Machine-learning estimates, not calculations

| compound | symmetry | case | method | migration barrier [eV] |
|---|---|---|---|---|
| α-quartz GeO2 | - | interstitial B (B_{i}) diffusion, 1- charge state | ML-predicted DFT-HSE06 | 2.22 |
| SiC | P63mc | N migration by the vacancy mechanism, 4H, on Si's site, paired with a vacancy of Si, charge 0 | surrogate DFT-r2SCAN | 5.97 |